Learned estimates of DFT results

Within ML-r²SCAN+rVV10, glassy Sb15Te33Se52 (remark: a learned potential made the glass) is found to have a formation energy per atom (E_form) of 0.01 eV per atom.

glassy Ge27As23Se50 was studied in ML-r²SCAN+rVV10 (remark: a learned potential made the glass), where its formation energy per atom (E_form) equals -0.10 eV per atom.

glassy Y0.57Ta0.43O1.287N0.429 was studied in ML-r²SCAN+rVV10 (remark: a learned potential made the glass), where its formation energy per atom (E_form) equals -3.06 eV per atom.

Within ML-r²SCAN+rVV10, glassy (Ta2O5)0.533(Na2O)0.107(GeO2)0.213(MgO)0.148 (remark: a learned potential made the glass) is found to have a formation energy per atom (E_form) of -2.82 eV per atom.

glassy Si0.94Al0.06O0.454N1.011 was studied in ML-r²SCAN+rVV10 (remark: a learned potential made the glass), where its formation energy per atom (E_form) equals -1.58 eV per atom.

Within ML-r²SCAN+rVV10, amorphous B74Te26 oxynitride with 32% N (remark: a learned potential made the glass) is found to have a formation energy per atom (E_form) of -1.64 eV per atom.

glassy Al0.88Si0.12O0.914N0.43 was studied in ML-r²SCAN+rVV10 (remark: a learned potential made the glass), where its formation energy per atom (E_form) equals -2.54 eV per atom.

Within ML-DFT-r2SCAN, amorphous Co55Fe26P12Si7 (remark: a learned potential made the glass) is found to have a formation energy per atom (E_form) of -0.10 eV per atom.

amorphous Si94Al6 oxynitride with 67% N was studied in ML-r²SCAN+rVV10 (remark: a learned potential made the glass), where its formation energy per atom (E_form) equals -1.61 eV per atom.

amorphous Ni69Si20Hf11 oxide was studied in ML-r²SCAN+rVV10 (remark: a learned potential made the glass), where its formation energy per atom (E_form) equals -2.29 eV per atom.

glassy HfSiAlOxNy (Hf:Si:Al = 54:37:9, O:N = 57:43) was studied in ML-r²SCAN+rVV10 (remark: a learned potential made the glass), where its formation energy per atom (E_form) equals -2.50 eV per atom.

glassy (Ga2O3)0.6(In2O3)0.4 was studied in ML-r²SCAN+rVV10 (remark: a learned potential made the glass), where its formation energy per atom (E_form) equals -1.91 eV per atom.